Estimated by a model fitted to DFT

surrogate hybrid DFT (HSE06) run on HfZrO4 [No. 7], pair made of aluminum on the zirconium site and zinc on the hafnium site, ordered arrangement of the alloy atoms (remark: shallow levels aren't counted) finished: E(0/1+) - E_VBM = 0.61 eV